Neural-network predictions for real and hypothetical materials

We ran ML-r2SCAN meta-GGA on the (101) surface of PdNi$_{3}$ [Immm, #71] and found that its specific surface energy is 1.92 J m-2.
When the (001) surface of Y$_{2}$Se$_{2}$S [Pnma, #62] is calculated with ML-r2SCAN+rVV10, the specific surface energy is 0.77 J m-2.